Estimates for ideal, clean interfaces

P-6m2 MoC(11-20) on R-3m MgCN2(01-12); ML-r2SCAN+rVV10 (remark: this method failed a lab check: work of separation); work of separation: 1.44 J/m²
fcc Ag(111)/rhombohedral CaSnF6(11-20) interface; ML-r2SCAN+rVV10 (remark: this method failed a lab check: work of separation); work of separation: 0.47 J/m²
cubic ScAl3(110)/rhombohedral PdCoO2(01-12) interface; ML-r2SCAN+rVV10; work of separation: 2.86 J/m²
Pm-3m Cu3Au(100) on P-3m1 Tm2O2S(0001); ML-r2SCAN+rVV10 (remark: this method failed a lab check: work of separation); work of separation: 1.46 J/m²
orthorhombic SrSn(111)/fcc Pt(100) interface; ML-r2SCAN+rVV10; work of separation: 3.27 J/m²
Fd-3m LaMg2(111) on Im-3m V(110); ML-r2SCAN+rVV10; work of separation: 2.71 J/m²
I4/mmm Y2BiO2(103) on R3m GeTe(11-20); ML-r2SCAN+rVV10 (remark: this method failed a lab check: work of separation); work of separation: 0.8 J/m²
bcc V(100)/orthorhombic OsAs2(010) interface; ML-r2SCAN+rVV10 (remark: this method failed a lab check: work of separation); work of separation: 3.94 J/m²
Pm-3m SrMg(110) on I4/mcm Ta2Ni(110); ML-r2SCAN+rVV10; work of separation: 2.42 J/m²
Pnma PtGe(001) on P6/mmm YSi2(10-11); ML-r2SCAN+rVV10; work of separation: 1.85 J/m²
orthorhombic Pd7Se4(010)/tetragonal HfH2(101) interface; ML-r2SCAN+rVV10; work of separation: 2.56 J/m²
tetragonal HfH2(101)/tetragonal Nb5Se4(110) interface; ML-r2SCAN+rVV10; work of separation: 1.46 J/m²